A fitted model's guesses for possibly hypothetical materials (not simulated directly).

With ML-DFT (r2SCAN), we obtain for Ca$_{4}$ZnSb$_{2}$ (space group R-3m) a ρλ along the worst axis of 97 ×10⁻¹⁶ Ω m².
With ML-DFT (r2SCAN), we obtain for Hf$_{4}$TaGa (space group C2/m) a ρλ along the worst axis of 24.2 ×10⁻¹⁶ Ω m².
Calculations on Sc3BiO2 (space group I4/mmm) with ML-DFT (r2SCAN) yield a ρλ along the worst axis of 61 ×10⁻¹⁶ Ω m².
With ML-DFT (r2SCAN), we obtain for Zr$_{16}$Zn$_{3}$Ge$_{40}$Au$_{21}$ (space group Aem2) a ρλ along the worst axis of 83 ×10⁻¹⁶ Ω m².
Calculations on LaScSnPd (space group P4mm) with ML-DFT (r2SCAN) yield a ρλ along the worst axis of 28.5 ×10⁻¹⁶ Ω m².
Calculations on Zr$_{3}$NbGa$_{2}$ (space group Cmmm) with ML-DFT (r2SCAN) yield a ρλ along the worst axis of 22.0 ×10⁻¹⁶ Ω m².
With ML-DFT (r2SCAN), we obtain for Ir2FeSn (space group I4/mmm) a ρλ along the worst axis of 19.8 ×10⁻¹⁶ Ω m².
With ML-DFT (r2SCAN), we obtain for Sc$_{2}$HfRuAu$_{2}$Zn$_{3}$ (space group Amm2) a ρλ along the worst axis of 26.7 ×10⁻¹⁶ Ω m².
Calculations on Y3Zn2Ga (space group P4/mmm) with ML-DFT (r2SCAN) yield a ρλ along the worst axis of 19.4 ×10⁻¹⁶ Ω m².
Calculations on TaZn3BSbPd10Ru (space group Immm) with ML-DFT (r2SCAN) yield a ρλ along the worst axis of 37.2 ×10⁻¹⁶ Ω m².
With ML-DFT (r2SCAN), we obtain for Hf7AlZn4Fe6 (space group Immm) a ρλ along the worst axis of 53 ×10⁻¹⁶ Ω m².
With ML-DFT (r2SCAN), we obtain for Ca2Au4AgGe3 (space group P-4m2) a ρλ along the worst axis of 20.0 ×10⁻¹⁶ Ω m².